Machine-learning estimates for real and hypothetical materials (not simulated directly)

Formula, Symmetry, Method, Predicted minimum vertical band gap in the presence of SOC [eV]
AgCs4Li3S12Th4, "Cm, #8", ML-r2SCAN+rVV10, 2.27
O5Sr2U, "P21/c, #14", ML-r²SCAN, 2.07